Estimated by a model fitted to DFT

[ML-HSE06] zircon-type hafnium(IV) silicate, tin-strontium pair (Sn(Hf)–Sr(Si)) (remark: shallow levels aren't counted): double donor level (2+/+) above Ev = 0.54 eV
[ML-estimated HSE06] zirconium(IV) silicate (I4_1/amd), arsenic-vacancy pair (As(O)–V(Zr)): Eb (Fermi energy at mid-gap, energy released on pairing) = 2.45 eV
[surrogate HSE06] diamond (carbon), substitutional germanium adjacent to an interstitial vanadium atom (remark: shallow levels aren't counted): acceptor level (0/-) above Ev = 4.43 eV
[ML-HSE06] theta-aluminium oxide, tantalum-fluorine pair (Ta(Al)–F(i)) (remark: shallow levels aren't counted): donor level (+/0) above Ev = 4.52 eV
[ML-HSE06] wurtzite GaN (P63mc), C on N's site next to Sr on Ga's site (remark: shallow levels aren't counted): double acceptor level (-/2-) above Ev = 2.38 eV
[estimated HSE06] zincblende gallium monoarsenide, beryllium-tellurium pair (Be(Ga)–Te(As)): Eb (Be(Ga)[-] + Te(As)[+] -> (Be(Ga)–Te(As))[0], energy released on pairing) = 0.48 eV
[ML-HSE06] alpha-quartz GeO2 (P3121), C on O's site next to Sn on Ge's site (remark: shallow levels aren't counted): acceptor level (0/-) above Ev = 4.02 eV
[ML-predicted HSE06] 4H-carborundum (P6_3mc), arsenic on the silicon site adjacent to an interstitial vanadium atom (remark: shallow levels aren't counted): donor level (+/0) above Ev = 2.48 eV
[estimated r2SCAN] La2O3 (P-3m1), I migration by the vacancy mechanism, hexagonal, on O's site, paired with a vacancy of O, charge +3: migration barrier = 2 eV
[estimated HSE06] alpha-quartz silicon(IV) oxide, iron-hafnium pair (Fe(Si)–Hf(Si)): Eb (neutral pair from neutral constituents, energy released on pairing) = 0.29 eV
[surrogate HSE06] 2H-molybdenum(IV) sulfide, yttrium-yttrium pair (Y(Mo)–Y(Mo)): Eb (neutral pair from neutral constituents, energy released on pairing) = 0.24 eV
[surrogate HSE06] diamond cubic elemental silicon, silver-silicon pair (Ag(Si)–Si(i)): Eb (Ag(Si)[0] + Si(i)[+] -> (Ag(Si)–Si(i))[+], energy released on pairing) = 3.14 eV
[ML-predicted HSE06] MgO (Fm-3m), P on O's site next to interstitial F (remark: shallow levels aren't counted): double donor level (2+/+) above Ev = 1.55 eV
[ML-estimated r2SCAN] orthorhombic disilicon dinitride oxide (Cmc2_1), vacancy-mediated gallium diffusion on the nitrogen sublattice, q=+1: migration barrier = 4.07 eV
[estimated HSE06] beta-Ga2O3 (C2/m), Be on Ga's site next to interstitial O: Eb (Fermi energy at the conduction band edge, energy released on pairing) = -0.6 eV
[ML-estimated HSE06] zincblende boron nitride (F-43m), bromine diffusing interstitially, q=+3: migration barrier = 3.69 eV
[ML-HSE06] Cu2O (Pn-3m), vacancy of Cu next to interstitial Co: Eb (V(Cu)[-] + Co(i)[2+] -> (V(Cu)–Co(i))[+], energy released on pairing) = 2.82 eV
[ML-r2SCAN] orthorhombic yttrium(III) fluoride (Pnma), copper diffusing interstitially, q=+1: migration barrier = 1.1 eV
[ML-HSE06] baddeleyite (zirconium oxide), barium-germanium pair (Ba(Zr)–Ge(Zr)): Eb (Fermi energy at mid-gap, energy released on pairing) = 0.92 eV
[ML-estimated HSE06] ordered Hf0.5Zr0.5O2 (Pc), strontium-copper pair (Sr(Hf)–Cu(i)), ordered alloy (remark: shallow levels aren't counted): acceptor level (0/-) above Ev = 2.67 eV
[ML-estimated HSE06] monoclinic hafnium dioxide, bromine-oxygen pair (Br(O)–O(i)) (remark: shallow levels aren't counted): transition level (5+/3+) above Ev = 0.38 eV
[ML-HSE06] germanium-I, chromium-hydrogen pair (Cr(i)–H(i)): Eb (neutral pair from neutral constituents, energy released on pairing) = 1.92 eV
[estimated HSE06] zincblende indium monophosphide (F-43m), strontium-nitrogen pair (Sr(In)–N(i)): Eb (Sr(In)[-] + N(i)[+] -> (Sr(In)–N(i))[0], energy released on pairing) = 0.82 eV
[estimated HSE06] zincblende zinc(II) sulfide (F-43m), silver diffusing interstitially, q=+2: migration barrier = 0.47 eV